{"formula": "melt-quenched amorphous GeAsSe (atomic ratio Ge:As:Se = 41:20:39)", "xc": "an ML model of a learned potential", "mass per unit volume [g/cc]": 4.64}
{"formula": "melt-quenched amorphous SiAsS (atomic ratio Si:As:S = 12:21:67)", "xc": "an ML model of a learned potential", "mass per unit volume [g/cc]": 2.31}
{"formula": "amorphous As16Se84", "xc": "an ML model of a learned potential", "mass per unit volume [g/cc]": 4.14}
{"formula": "amorphous Si56Ta32Ti12 oxynitride with 10% N", "xc": "an ML model of a learned potential", "mass per unit volume [g/cc]": 4.00}
{"formula": "melt-quenched amorphous SiAsSbS (atomic ratio Si:As:Sb:S = 13:26:31:30)", "xc": "an ML model of a learned potential", "mass per unit volume [g/cc]": 4.09}
{"formula": "melt-quenched amorphous GaGeSe (atomic ratio Ga:Ge:Se = 9:16:75)", "xc": "an ML model of a learned potential", "mass per unit volume [g/cc]": 4.13}
{"formula": "melt-quenched amorphous Si20Al11.9Sr5.2O63", "xc": "an ML model of a learned potential", "mass per unit volume [g/cc]": 2.71}
{"formula": "melt-quenched amorphous Si21.2Y16.1Ti2O41.3N19.4", "xc": "an ML model of a learned potential", "mass per unit volume [g/cc]": 3.89}
{"formula": "amorphous As19S81", "xc": "an ML model of a learned potential", "mass per unit volume [g/cc]": 2.43}
{"formula": "melt-quenched amorphous Si21.3Al9.5Y7.2O50.9N11.2", "xc": "an ML model of a learned potential", "mass per unit volume [g/cc]": 3.15}
{"formula": "melt-quenched amorphous Si29.3Mg6.9O60.7N3.2", "xc": "an ML model of a learned potential", "mass per unit volume [g/cc]": 2.36}
{"formula": "amorphous Ge40Mg31Ta29 oxynitride with 23% N", "xc": "an ML model of a learned potential", "mass per unit volume [g/cc]": 5.19}